Formula, Method, Remark, Electron barrier from the first layer into the second [eV]
"β-(AlxGa1−x)2O3 (x = 0.75)/β-Al1.25In0.5Ga0.25O3 heterostructure, strained to β-AlGaO3 (−201)", an ML model of a dielectric-dependent hybrid + SOC, this method failed a lab check, -0.7
"β-(AlxIn1−x)2O3 (x = 0.75)/β-(AlxGa1−x)2O3 (x = 0.25) heterostructure, strained to β-Al0.25Ga1.75O3 (−201)", an ML model of a dielectric-dependent hybrid + SOC, this method failed a lab check, -0.6
"PbSnO3/KTaO3 heterostructure, strained to PbHf0.75Sn0.25O3 (001)", an ML model of a dielectric-dependent hybrid + SOC, this method failed a lab check, 0.1
"β-(InxGa1−x)2O3 (x = 0.125)/β-(InxGa1−x)2O3 (x = 0.25) heterostructure, strained to β-Ga2O3 (−201)", an ML model of a dielectric-dependent hybrid + SOC, this method failed a lab check, -0.1
BaZrO3/PbHf0.25Sn0.75O3 on BaZrO3(001), an ML model of a dielectric-dependent hybrid + SOC, this method failed a lab check, -1.1
"Sr0.5Pb0.5Hf0.5Sn0.5O3/KTaO3 heterostructure, strained to SrTiO3 (001)", an ML model of a dielectric-dependent hybrid + SOC, this method failed a lab check, -1.3
"CaSnO3/LaGaxIn1−xO3 (x = 0.75) heterostructure, strained to Sr0.5Pb0.5Sn0.75Ti0.25O3 (001)", an ML model of a dielectric-dependent hybrid + SOC, this method failed a lab check, 1.3
"β-(AlxGa1−x)2O3 (x = 0.625)/β-(AlxGa1−x)2O3 (x = 0.375) heterostructure, strained to β-Al1.25In0.5Ga0.25O3 (010)", an ML model of a dielectric-dependent hybrid + SOC, this method failed a lab check, -0.5
"Ba0.5Pb0.5Hf0.25Ti0.75O3/SrxPb1−xSnO3 (x = 0.5) heterostructure, strained to KTaO3 (001)", an ML model of a dielectric-dependent hybrid + SOC, this method failed a lab check, 0.5
"La0.5Y0.5Al0.75In0.25O3/PbHfO3 heterostructure, strained to SrTiO3 (001)", an ML model of a dielectric-dependent hybrid + SOC, this method failed a lab check, -2.7
β-Al0.75In0.25GaO3/β-Al1.25In0.5Ga0.25O3 on β-Ga2O3(001), an ML model of a dielectric-dependent hybrid + SOC, this method failed a lab check, 0.0
SrZrO3/KTaO3 on SrTiO3(001), an ML model of a dielectric-dependent hybrid + SOC, this method failed a lab check, -1.9
"BaxPb1−xZrO3 (x = 0.5)/LaInO3 heterostructure, strained to LaIn0.25Y0.75O3 (001)", an ML model of a dielectric-dependent hybrid + SOC, this method failed a lab check, 0.1
"KTaO3/SrZrxSn1−xO3 (x = 0.25) heterostructure, strained to BaSnO3 (001)", an ML model of a dielectric-dependent hybrid + SOC, this method failed a lab check, 1.1
β-AlGaO3/β-In0.25Ga1.75O3 on β-Al1.5In0.5O3(−201), an ML model of a dielectric-dependent hybrid + SOC, this method failed a lab check, -0.9
"β-Al1.25In0.5Ga0.25O3/β-Al0.25In0.25Ga1.5O3 heterostructure, strained to β-Ga2O3 (−201)", an ML model of a dielectric-dependent hybrid + SOC, this method failed a lab check, -0.5
YAl0.5Sc0.5O3/Na0.5Ag0.5SbO3 on La0.5Y0.5Sc0.75Lu0.25O3(001), an ML model of a dielectric-dependent hybrid + SOC, this method failed a lab check, -4.0
"LaInO3/SrHfxTi1−xO3 (x = 0.25) heterostructure, strained to KTa0.5Nb0.5O3 (001)", an ML model of a dielectric-dependent hybrid + SOC, this method failed a lab check, -1.4
"NaSbO3/PbTixGe1−xO3 (x = 0.25) heterostructure, strained to Ca0.5Pb0.5SnO3 (001)", an ML model of a dielectric-dependent hybrid + SOC, this method failed a lab check, 1.1
"β-Al0.5Lu0.25Ga1.25O3/β-Ga2O3 heterostructure, strained to β-Al0.5In0.5GaO3 (−201)", an ML model of a dielectric-dependent hybrid + SOC, this method failed a lab check, -0.6
"PbTiO3/BaHfxSn1−xO3 (x = 0.75) heterostructure, strained to Ba0.5Ca0.5HfO3 (001)", an ML model of a dielectric-dependent hybrid + SOC, this method failed a lab check, 2.6
"BaxPb1−xSnO3 (x = 0.5)/LaGaxIn1−xO3 (x = 0.5) heterostructure, strained to Sr0.5Pb0.5Zr0.5Ti0.5O3 (001)", an ML model of a dielectric-dependent hybrid + SOC, this method failed a lab check, 2.1
"PbHfxSn1−xO3 (x = 0.75)/KNbO3 heterostructure, strained to LaGa0.25Sc0.75O3 (001)", an ML model of a dielectric-dependent hybrid + SOC, this method failed a lab check, -1.1
"LaAlO3/LaAlxSc1−xO3 (x = 0.75) heterostructure, strained to SrTiO3 (001)", an ML model of a dielectric-dependent hybrid + SOC, this method failed a lab check, 0.5
"NaTaO3/CaHfO3 heterostructure, strained to Na0.5Ag0.5SbO3 (001)", an ML model of a dielectric-dependent hybrid + SOC, this method failed a lab check, 2.3
β-Al0.75In0.25GaO3/β-AlGaO3 on β-Al0.75Ga1.25O3(001), an ML model of a dielectric-dependent hybrid + SOC, this method failed a lab check, 0.5
"β-(AlxIn1−x)2O3 (x = 0.75)/β-AlInxGa1−xO3 (x = 0.25) heterostructure, strained to β-Al0.75Ga1.25O3 (001)", an ML model of a dielectric-dependent hybrid + SOC, this method failed a lab check, -0.2
PbSn0.5Ti0.5O3/K0.5Ag0.5Ta0.5Nb0.5O3 on GdGaO3(001), an ML model of a dielectric-dependent hybrid + SOC, this method failed a lab check, -0.7
β-Al0.5Ga1.5O3/β-Al0.5In0.25Ga1.25O3 on β-Al0.25In0.25Ga1.5O3(010), an ML model of a dielectric-dependent hybrid + SOC, this method failed a lab check, -0.2
"AgTaO3/LaScxLu1−xO3 (x = 0.75) heterostructure, strained to SrTiO3 (001)", an ML model of a dielectric-dependent hybrid + SOC, this method failed a lab check, 2.6
"SrTiO3/SrZrxHf1−xO3 (x = 0.75) heterostructure, strained to YAlO3 (001)", an ML model of a dielectric-dependent hybrid + SOC, this method failed a lab check, 1.8
"SrxCa1−xSnO3 (x = 0.5)/YLuO3 heterostructure, strained to YAl0.25Lu0.75O3 (001)", an ML model of a dielectric-dependent hybrid + SOC, this method failed a lab check, 3.0